Estimates for ideal, clean interfaces

When Au (110)/Tc (0001) is calculated with surrogate r2SCAN+rVV10, the work of separation (WoS) is 3.23 J/m2.

When Lu (0001)/TaN (11-20) (P-62m) is calculated with surrogate r2SCAN+rVV10, the work of separation (WoS) is 4.1 J/m2.

When a film of Pb (111) on layered boron nitride-type BN (0001) is calculated with surrogate r2SCAN+rVV10 (remark: this method failed its lab check), the interfacial cleavage energy is 0.32 J/m2.

When Pt(001) on TaSi2(0001) (C40 structure) is calculated with surrogate r2SCAN+rVV10 (remark: this method has passed no lab check, and failed one on pairs that react), the interfacial cleavage energy is 5.2 J/m2.

We ran surrogate r2SCAN+rVV10 on Co2B (110)/hexagonal MoS2 (0001) (remark: this method failed a lab check: work of separation) and found that its work of separation (WoS) is 1.74 J/m2.

When TaGe2 (0001)/As2Se3 (010) is calculated with surrogate r2SCAN+rVV10 (remark: this method failed a lab check: work of separation), the work of separation (WoS) is 0.97 J/m2.

We ran surrogate r2SCAN+rVV10 on Cu2SnTe3 (010)/PbSe (111) (remark: this method failed a lab check: work of separation) and found that its work of separation (WoS) is 0.27 J/m2.

When a film of Ni (001) on InTaO4 (010) is calculated with surrogate r2SCAN+rVV10 (remark: this method failed a lab check: a work of adhesion's change between two substrates), the interfacial cleavage energy is 1.94 J/m2.

When Hf5Al3N (10-10)/ThNiSn (110) is calculated with surrogate r2SCAN+rVV10 (remark: this method failed a lab check: work of separation), the work of separation (WoS) is 2.87 J/m2.

We ran surrogate r2SCAN+rVV10 on Mo3Ge (111)/NaHoS2 (0001) (remark: this method failed a lab check: work of separation) and found that its work of separation (WoS) is 1.44 J/m2.

When a film of Al (111) on Mo5Si3 (101) is calculated with surrogate r2SCAN+rVV10 (remark: this method has passed no lab check, and failed one on pairs that react), the interfacial cleavage energy is 3.33 J/m2.

When Ti2Se (100)/Pt (111) is calculated with surrogate r2SCAN+rVV10, the work of separation (WoS) is 4.56 J/m2.